- non-crystalline Ge24As25Te31Se20: ML-DFT (r2SCAN) (remark: a learned potential made the glass) static dielectric constant 17